Surrogate-model predictions

Crystal  Theory  Work of separation (WoS) [J/m2]
CaSe(100)/AlAs(110) junction  estimated r2SCAN+rVV10  0.3